Sc4CrS7 in Ama2 by ML-r2SCAN+rVV10 => effective mass of holes 3.5 m₀